{"formula": "P-3m1 HfTe2(0001) on P2/c YTaO4(001)", "xc": "ML-r2SCAN+rVV10 with HSE06 band edges", "remark": "this method failed a lab check", "Schottky barrier height for holes [eV]": 3.8}
{"formula": "TiRu(100)/ZrGeO4(001) stack", "xc": "ML-r2SCAN+rVV10 with HSE06 band edges", "remark": "this method failed a lab check", "Schottky barrier height for holes [eV]": 4.7}
{"formula": "PtSe2(0001)/Gd2O3(110) stack", "xc": "ML-r2SCAN+rVV10 with HSE06 band edges", "remark": "this method failed a lab check; 4f levels left out", "Schottky barrier height for holes [eV]": 1.5}
{"formula": "P63/mmc Zr3Al3C5(0001) on P63/mmc WSe2(0001)", "xc": "ML-r2SCAN+rVV10 with HSE06 band edges", "remark": "this method failed a lab check", "Schottky barrier height for holes [eV]": 1.0}
{"formula": "Fe(100)/Ba4Ta2O9(0001) stack", "xc": "ML-r2SCAN+rVV10 with HSE06 band edges", "remark": "this method failed a lab check", "Schottky barrier height for holes [eV]": 3.6}
{"formula": "ZrH2(112)/hexagonal BN(0001) stack", "xc": "ML-r2SCAN+rVV10 with HSE06 band edges", "remark": "this method failed a lab check", "Schottky barrier height for holes [eV]": 4.2}
{"formula": "P63/mmc Ta4AlC3(0001) on R-3m NaYS2(0001)", "xc": "ML-r2SCAN+rVV10 with HSE06 band edges", "remark": "this method failed a lab check", "Schottky barrier height for holes [eV]": 0.7}
{"formula": "TiN(100)/ThOSe(001) stack", "xc": "ML-r2SCAN+rVV10 with HSE06 band edges", "remark": "this method failed a lab check", "Schottky barrier height for holes [eV]": 1.6}
{"formula": "YSi(001)/Na2HgO2(101) stack, coincidence cell 3", "xc": "ML-r2SCAN+rVV10 with HSE06 band edges", "remark": "this method failed a lab check", "Schottky barrier height for holes [eV]": 2.7}
{"formula": "MoN(10-10)/InSe(0001) [P63/mmc] stack", "xc": "ML-r2SCAN+rVV10 with HSE06 band edges", "remark": "this method failed a lab check", "Schottky barrier height for holes [eV]": 1.0}
{"formula": "Fd-3m TiW(100) [bcc (100)] on F-43m AlSb(100)", "xc": "ML-r2SCAN+rVV10 with HSE06 band edges", "remark": "this method failed a lab check", "Schottky barrier height for holes [eV]": 0.5}
{"formula": "TaO2(100)/K2MgH4(001) stack", "xc": "ML-r2SCAN+rVV10 with HSE06 band edges", "remark": "this method failed a lab check", "Schottky barrier height for holes [eV]": 0.7}